Machine-learning estimates, not calculations

formula & space group & case & theory & remark & result \\
\hline
monoclinic Ga$_{2}$O$_{3}$ & - & Ag$_{Ga}$–B$_{Ga}$ pair & ML-estimated HSE06 & - & binding energy (positive if they attract) (Ag_Ga(-1) + B_Ga(0) → Ag_Ga–B_Ga(-1)) 0.63 eV \\
4H-SiC & - & B$_{Si}$–Cd$_{C}$ pair & estimated HSE06 & shallow levels aren't counted & transition level above valence band (+1/0) 0.94 eV \\
ordered Hf$_{0.5}$Zr$_{0.5}$O$_{2}$ & Pc & Cu$_{i}$ diffusion, ordered ferroelectric, doubly positive & ML-r2SCAN & - & migration barrier 1.71 eV \\
HfO2 & Pca21 & N on O's site next to a vacancy of O & ML-estimated HSE06 & shallow levels aren't counted & transition level above valence band (+5/+3) 1.3 eV \\
ZnS (zinc sulfide) & F-43m & Hf$_{i}$ diffusion, zinc-blende, singly positive & ML-HSE06 & - & migration barrier 1.53 eV \\
ZrSiO4 & I41/amd & Ge migration by the interstitial mechanism, zircon-type, charge +4 & estimated HSE06 & - & migration barrier 1.24 eV \\
diamond cubic Si & Fd-3m & F$_{i}$–Na$_{i}$ pair & surrogate HSE06 & shallow levels aren't counted & transition level above valence band (+2/0) 0.32 eV \\
bixbyite Sc$_{2}$O$_{3}$ & - & As$_{Sc}$–Re$_{Sc}$ pair & ML-HSE06 & shallow levels aren't counted & transition level above valence band (-1/-2) 4.51 eV \\